Surrogate-model predictions

crystal  method  remark  separation work [J m⁻²]
ScSe (100) grown on BaWO4 (112)  ML-estimated r²SCAN+rVV10  this method failed a lab check: work of separation  0.82
I-42m Cu2ZnGeS4(110) on Fm-3m Ar(111)  ML-estimated r²SCAN+rVV10  -  0.13